{"formula": "Na3AgTe2", "sg": "Ibam", "xc": "ML-r²SCAN shifted to the HSE06 gap", "refractive index n (λ → ∞)": 2.33}
{"formula": "NaTeTl", "sg": "#62", "xc": "ML-r²SCAN+rVV10 shifted to the HSE06 gap", "refractive index n (λ → ∞)": 3.12}
{"formula": "Br3IPdRb2", "sg": "#38", "xc": "ML-r²SCAN+rVV10 shifted to the HSE06 gap", "refractive index n (λ → ∞)": 1.85}
{"formula": "O14P4Rh2Sr", "sg": "#1", "xc": "ML-r²SCAN shifted to the HSE06 gap", "refractive index n (λ → ∞)": 1.84}
{"formula": "F4GeZn", "sg": "#15", "xc": "ML-r²SCAN shifted to the HSE06 gap", "refractive index n (λ → ∞)": 1.69}
{"formula": "Ba3ZnW2O9", "sg": "C2", "xc": "ML-r²SCAN+U shifted to the HSE06 gap", "refractive index n (λ → ∞)": 2.39}
{"formula": "Cs2F6RbSc", "sg": "#225", "xc": "ML-r²SCAN shifted to the HSE06 gap", "refractive index n (λ → ∞)": 1.479}
{"formula": "K2BaCoF6", "sg": "R-3m", "xc": "ML-r²SCAN+U shifted to the HSE06 gap", "refractive index n (λ → ∞)": 1.457}
{"formula": "Ba2Li5S6Y", "sg": "#12", "xc": "ML-r²SCAN shifted to the HSE06 gap", "refractive index n (λ → ∞)": 2.13}
{"formula": "H6Li4Ru", "sg": "#167", "xc": "ML-r²SCAN shifted to the HSE06 gap", "refractive index n (λ → ∞)": 1.99}
{"formula": "K3MgO10Tl5", "sg": "#14", "xc": "ML-r²SCAN shifted to the HSE06 gap", "refractive index n (λ → ∞)": 2.19}
{"formula": "ordered Rb0.5Na0.5GaH4", "sg": "#12", "xc": "ML-r²SCAN+U+rVV10 shifted to the HSE06 gap", "refractive index n (λ → ∞)": 1.63}